| compound | symmetry | system | theory | remark | result |
|---|---|---|---|---|---|
| ScSb3Te6 | No. 6 | (010)-oriented surface | ML-r2SCAN+rVV10 | - | ionization energy 4.98 eV |
| bilayer IrO2 | - | - | ML-r2SCAN+rVV10 | this method failed a lab check | work of separation 0.449 J/m² |
| NaTa0.25Sb0.75O3/LaAlO3 on KNbO3(001) | - | - | an ML model of a dielectric-dependent hybrid+SOC | this method failed a lab check | hole barrier from the first layer into the second -0.56 eV |
| amorphous Al78N22 oxide | - | - | ML-r2SCAN+rVV10 | a learned potential made the glass | formation energy -2.86 eV/atom |
| Ni2Mn3 | No. 166 | - | ML-r2SCAN | - | plasma frequency 3.48 eV |
| WO8P2 | No. 12 | Cl_O | ML-HSE06 | further charges may be stable | transition level above valence band (+1/0) 2.54 eV |
| YLaO3 | No. 129 | - | ML-r2SCAN | - | electronic permittivity by r2SCAN 3.98 |
| GaSb/In0.5625Ga0.4375As0.5Sb0.5 heterostructure grown on GaSb(001) | - | - | ML-HSE06+SOC | this method failed a lab check | hole barrier from the first layer into the second 0.22 eV |
| ZrInF5 | No. 15 | - | ML-DD-r2SCANH | - | predicted band gap 6.04 eV |
| Ni3Sb/β-Ga2O3(-201) Schottky contact | - | - | ML-r2SCAN | - | interface energy 1.23 J/m² |
| amorphous P78Al22 oxide | - | - | ML-r2SCAN with HSE06's shift | a learned potential made the glass; this method failed a lab check | predicted Tauc gap 7.53 eV |
| Mg2ZrTiN4 | I-42d | (102) surface, from the bulk band edges | ML-HSE06 | - | ionization energy 4.62 eV |
| Zr9C | No. 7 | - | ML-r2SCAN, quasi-harmonic to first order | - | mean linear thermal expansion at 300 K by r2SCAN 6.7 10⁻⁶/K |
| trigonal BaInGaF$_6$ | P3m1 | Er-on-In substitution, defect formation energy minimized over growth conditions | ML-r2SCAN with HSE06 band edges | further charges may be stable | formation energy with Fermi level in mid gap 2.67 eV |
| VAgCs2Se4 | No. 70 | - | ML-HSE06 | - | predicted band gap 1.99 eV |
| melt-quenched amorphous Hf18.2Y12.7Zr8.7O35N25.3 | - | - | ML-r2SCAN with HSE06's shift | a learned potential made the glass; this method failed a lab check | predicted Tauc gap 3.30 eV |